Surrogate-model predictions

According to ML-predicted HSE, the Ta(Hf)-Ba(Hf) complex in o-HfO₂ (Pca2₁, orthorhombic) has a binding energy (positive if they attract) (Ba_Hf(-2) + Ta_Hf(-4) → Ba_Hf–Ta_Hf(-6)) of -0.79 eV.
At the estimated HSE level, the Sr(Si)-Ge(Si) complex in 3C-SiC (remark: shallow levels aren't counted) shows a transition level above valence band (+2/+1) of 0.01 eV.